Machine-learning estimates, not calculations

| crystal | symmetry | case | functional | result |
|---|---|---|---|---|
| 4H-SiC | P63mc | complex of Ga substituting for Si and the Cr interstitial at nearest-neighbour separation | ML-estimated HSE06 | binding energy (positive if they attract) (Ga_Si(-1) + Cr_i(0) → Ga_Si–Cr_i(-1)) 0.21 eV |
| monoclinic Ga2O3 | - | B_Ga-O_i pair | ML-HSE06 | pair binding energy (B_Ga(+1) + O_i(+1) → B_Ga–O_i(+2)) 0.94 eV |